Estimates for ideal, clean interfaces

At the ML-predicted r2SCAN+rVV10 level, P4/mbm Ta3B2(100) on P6/mmm FeSn(0001) shows a work of separation of 4.47 J/m². According to ML-predicted r2SCAN+rVV10, I4/mmm Pt2Si(101) on Immm Nb3B4(001) has a work of separation of 4.08 J/m². At the ML-predicted r2SCAN+rVV10 level, ScAs(100) (Fm3̄m) covered by ThNi₂(101̄0) (P6/mmm) shows a work of separation of 2.75 J/m². According to ML-predicted r2SCAN+rVV10, Co(110) (Fm3̄m) covered by Ir₄Si₅(001) (P2₁/m) has a work of separation of 4.54 J/m². According to ML-predicted r2SCAN+rVV10, HfS₂(0001) (P3̄m1) covered by Sb₂Te(0001) (P3̄m1) (remark: this method failed a lab check: work of separation) has a work of separation of 0.28 J/m². At the ML-predicted r2SCAN+rVV10 level, Na₂PtO₂(001) (Immm) covered by W₂C(111) (Pbcn) (remark: this method failed a lab check: work of separation) shows a work of separation of 1.35 J/m². According to ML-predicted r2SCAN+rVV10, Ag(001) on Mo2B(101) (CuAl2 structure) (remark: this method has passed no lab check, and failed one on pairs that react) has a work of separation of 2.81 J/m². At the ML-predicted r2SCAN+rVV10 level, the Au(111)/CdF₂(111) (fluorite structure) interface (remark: this method failed a lab check: a work of adhesion's change between two substrates) shows a work of separation of 0.61 J/m². At the ML-predicted r2SCAN+rVV10 level, PtAs₂(100) (Pa3̄) covered by MgGeP₂(001) (I4̄2d) shows a work of separation of 1.67 J/m². According to ML-predicted r2SCAN+rVV10, CdSe(101̄0) (P6₃mc) covered by CoSn(101̄0) (P6/mmm) (remark: this method failed a lab check: work of separation) has a work of separation of 1.04 J/m². According to ML-predicted r2SCAN+rVV10, the Nb(110)/TiSi₂(001) (C54 structure) interface (remark: this method has passed no lab check, and failed one on pairs that react) has a work of separation of 4.27 J/m². According to ML-predicted r2SCAN+rVV10, P-31m SrSb2O6(11-20) on R3m InSe(0001) has a work of separation of 0.31 J/m².